Surrogate-model predictions

Q: What does ML-predicted HSE06 give for substitutional H on the C sublattice diffusing with a C vacancy in the +1 charge state in SiC (4H)?
A: The migration barrier is 2.73 eV.

Task: estimate the surrogate r2SCAN result for the interstitial Cd atom, q = +2 in ZnTe (zinc-blende).
Answer: migration barrier 0.58 eV

Task: estimate the ML-estimated r2SCAN result for P interstitial [+3] in monoclinic HfO2.
Answer: energy barrier for diffusion (excluding formation) 2.51 eV

Task: estimate the surrogate HSE06 result for sulfur hopping via vacancies in BeO (space group P63mc) (wurtzite, on O's site, paired with a vacancy of O, charge +2).
Answer: hopping barrier for long-range diffusion 2.65 eV

Q: What does surrogate HSE06 give for interstitial silicon diffusion in CaF2 (space group Fm-3m) (fluorite-type, charge -2)?
A: The migration barrier is 0.99 eV.

Task: estimate the ML-predicted r2SCAN result for interstitially diffusing Mn with charge +4 in quartz-type GeO2.
Answer: migration barrier 0.78 eV

Task: estimate the ML-predicted r2SCAN result for As(i) with charge +1 in θ-Al2O3.
Answer: energy barrier for diffusion (excluding formation) 0.43 eV

Q: What does estimated r2SCAN give for Nb migration by the interstitial mechanism in ZrO2 (space group P21/c) (monoclinic, charge +5)?
A: The rate-limiting migration barrier is 2.15 eV.